Surrogate-model predictions

We ran surrogate r2SCAN+rVV10 on the ZnGeO₃(0001)/BeS(110) interface and found that its work of separation is 0.48 J/m². We ran surrogate r2SCAN+rVV10 on the Nb₅Se₄(110)/Te₂O₅(001) interface (remark: this method failed a lab check: work of separation) and found that its work of separation is 1.05 J/m². We ran surrogate r2SCAN+rVV10 on the Ta₂AlC(0001)/Zr₂Ni(211) interface and found that its work of separation is 4.6 J/m². We ran surrogate r2SCAN+rVV10 on the hexagonal Co(0001)/SmRh(111) interface and found that its work of separation is 3.26 J/m². When the Ir₃Ge₇(100)/ScSe(100) interface is calculated with surrogate r2SCAN+rVV10, the work of separation is 1.73 J/m². We ran surrogate r2SCAN+rVV10 on the Bi₂Ir₂O₇(111)/PbSe(111) interface (remark: this method failed a lab check: work of separation) and found that its work of separation is 0.75 J/m². We ran surrogate r2SCAN+rVV10 on the Zn₂SnO₄(010) [spinel (110)]/B₆P(101̄1) interface and found that its work of separation is 3.27 J/m². When the TiRu(100)/LiGa(111) interface is calculated with surrogate r2SCAN+rVV10, the work of separation is 2.87 J/m². When the Mo₃B₂(201)/SmRh(110) interface is calculated with surrogate r2SCAN+rVV10, the work of separation is 3.57 J/m². We ran surrogate r2SCAN+rVV10 on the CoSi(110)/BaF₂(110) interface (remark: this method failed a lab check: work of separation) and found that its work of separation is 0.81 J/m². We ran surrogate r2SCAN+rVV10 on the SrPd₅(112̄1)/rhombohedral Al₂O₃(011̄2) interface (remark: this method failed a lab check: work of separation) and found that its work of separation is 1.56 J/m². We ran surrogate r2SCAN+rVV10 on the Ti₂AlN(0001)/Hf₂Ge(211) interface and found that its work of separation is 4.06 J/m². When Pb(001)/La-terminated La₂SiO₅(010) is calculated with surrogate r2SCAN+rVV10 (remark: this method failed a lab check: a work of adhesion's change between two substrates), the work of separation is 0.53 J/m². We ran surrogate r2SCAN+rVV10 on the PrMg₂(111)/Ru(101̄0) interface and found that its work of separation is 3.88 J/m². When the CoGa₃(111)/PbI₂(0001) [4H polytype] interface is calculated with surrogate r2SCAN+rVV10 (remark: this method failed a lab check: work of separation), the work of separation is 0.38 J/m². We ran surrogate r2SCAN+rVV10 on the Mo(111)/Zr₂InN(0001) interface and found that its work of separation is 3.86 J/m². We ran surrogate r2SCAN+rVV10 on the Pt₂Si(112)/VTc(111) interface and found that its work of separation is 4.25 J/m². We ran surrogate r2SCAN+rVV10 on the PdSi(011)/TiSb₂(101) interface and found that its work of separation is 1.69 J/m². When the AlTi₄N₃(0001)/NbRuSb(100) interface is calculated with surrogate r2SCAN+rVV10 (remark: this method failed a lab check: work of separation), the work of separation is 3.44 J/m². When the WC(101̄0)/InSb(110) interface is calculated with surrogate r2SCAN+rVV10 (remark: this method failed a lab check: work of separation), the work of separation is 1.28 J/m². We ran surrogate r2SCAN+rVV10 on the RbDyO₂(0001)/Gd₃BiO₃(201̄) interface and found that its work of separation is 0.66 J/m². We ran surrogate r2SCAN+rVV10 on the cubic GeTe(100)/CuCrO₂(11̄02) interface and found that its work of separation is 0.71 J/m². We ran surrogate r2SCAN+rVV10 on the TiSi₂(001) (Fddd)/BaMg₂Sb₂(0001) interface (remark: this method failed a lab check: work of separation) and found that its work of separation is 1.58 J/m². We ran surrogate r2SCAN+rVV10 on the PdCoO₂(011̄5)/AlF₃(101̄4) interface (remark: this method failed a lab check: work of separation) and found that its work of separation is 0.84 J/m². When the RuSb₂(010)/YPO₄(110) interface is calculated with surrogate r2SCAN+rVV10, the work of separation is 0.4 J/m². When the LaCuO₃(101̄4)/SiS₂(110) interface is calculated with surrogate r2SCAN+rVV10 (remark: this method failed a lab check: work of separation), the work of separation is 0.24 J/m². When the Ru₂Si(001)/NiSi(011) interface is calculated with surrogate r2SCAN+rVV10, the work of separation is 3.28 J/m². When the Ni₃B(011)/Ca₂Ge(011) interface is calculated with surrogate r2SCAN+rVV10 (remark: this method failed a lab check: work of separation), the work of separation is 2.69 J/m². We ran surrogate r2SCAN+rVV10 on I4/mcm Cr5B3(112) on I4/mmm WSi2(001) and found that its work of separation is 4.55 J/m². We ran surrogate r2SCAN+rVV10 on the Ti₃Al(101̄0)/La₄Ti₃O₁₂(011̄2) interface (remark: this method failed a lab check: work of separation) and found that its work of separation is 2.18 J/m². We ran surrogate r2SCAN+rVV10 on P-3m1 Nd2O2Se(01-11) on P63mc AlN(10-10) and found that its work of separation is 1.44 J/m². When the NdOBr(001)/Sr₃Sn₂O₇(100) interface is calculated with surrogate r2SCAN+rVV10, the work of separation is 0.41 J/m².